Estimates for ideal, clean interfaces

Crystal	Functional	Remark	W_sep [J/m²]
film of Ce(111) on TiAl-terminated antiperovskite-type Ti₃AlC(111)	ML-predicted r²SCAN+rVV10	this method has passed no lab check, and failed one on pairs that react	2.83
Pm-3m SrHg(100) on R-3m TlBiS2(01-12)	ML-predicted r²SCAN+rVV10	this method failed a lab check: work of separation	1.81
C2/m TaTe2(20-1) on R-3m KLaO2(0001)	ML-predicted r²SCAN+rVV10	this method failed a lab check: work of separation	0.43
Pnnm RuSb2(010) on Fdd2 Ba3P4(110)	ML-predicted r²SCAN+rVV10	-	0.86
Pnnm FeSe2(010) on P21 HfZrO4(001) [ferroelectric hafnia (100)]	ML-predicted r²SCAN+rVV10	-	0.77
ScSe(100) (Fm3̄m) deposited on Ni₃Ge(100) (Pm3̄m)	ML-predicted r²SCAN+rVV10	-	2.92
Fm-3m Pt(100) on I-42d ZnSnSb2(100)	ML-predicted r²SCAN+rVV10	this method failed a lab check: work of separation	3.11
SrHg(100) (Pm3̄m) deposited on Ca₂PI(101̄4) (R3̄m)	ML-predicted r²SCAN+rVV10	this method failed a lab check: work of separation	0.65
P63/mmc Ti(10-10) on Fd-3m Ti2C(100)	ML-predicted r²SCAN+rVV10	-	3.8
W₂C(111) (Pbcn) deposited on V₃S(101) (I4̄2m)	ML-predicted r²SCAN+rVV10	-	4.51
LaRu₂(110) (Fd3̄m) deposited on Cs₂Se₃(010) (Cmc2₁)	ML-predicted r²SCAN+rVV10	this method failed a lab check: work of separation	1.62
In(101) (I4/mmm) deposited on CuI(111)A (F4̄3m)	ML-predicted r²SCAN+rVV10	this method failed a lab check: work of separation	0.47
TiSe(101̄0) (P6₃/mmc) deposited on K₂S₃(010) (Cmc2₁)	ML-predicted r²SCAN+rVV10	this method failed a lab check: work of separation	1.11
NbGa₃(112) (I4/mmm) deposited on Ru₂Si(010) (Pnma)	ML-predicted r²SCAN+rVV10	-	3.69
ZrSi(010) (Cmcm) deposited on CoGa(110) (Pm3̄m)	ML-predicted r²SCAN+rVV10	-	2.88
RuP₂(010) (Pnnm) deposited on Ba₂OTe(001) (P4/nmm)	ML-predicted r²SCAN+rVV10	-	0.52
film of Ni(111) on rock salt-type SrO(110)	ML-predicted r²SCAN+rVV10	this method failed a lab check: a work of adhesion's change between two substrates	1.68
Co₂MnSi(110) (Fm3̄m) deposited on BaTiO₃(100) (Amm2)	ML-predicted r²SCAN+rVV10	this method failed a lab check: work of separation	1.42
GaSe(0001) (P6₃/mmc) deposited on CaMoO₄(112) (I4₁/a)	ML-predicted r²SCAN+rVV10	-	0.27
NdS(100) (Fm3̄m) deposited on Ba₃P₂O₈(0001) (R3̄m)	ML-predicted r²SCAN+rVV10	this method failed a lab check: work of separation	0.5
CdSnAs₂(110) (I4̄2d) deposited on BaZrO₃(110) (Pm3̄m)	ML-predicted r²SCAN+rVV10	-	1.07
MnAl(001) (P4/mmm) deposited on La₂BiO₂(101) (I4/mmm)	ML-predicted r²SCAN+rVV10	-	1.87
YNiBi(110) (F4̄3m) deposited on KBr(100) (Fm3̄m)	ML-predicted r²SCAN+rVV10	-	0.42
TiAlN₂(110) (P4/mmm) [rock salt (100)] deposited on ZnGa₂O₄(100) (Fd3̄m)	ML-predicted r²SCAN+rVV10	this method failed a lab check: work of separation	2.88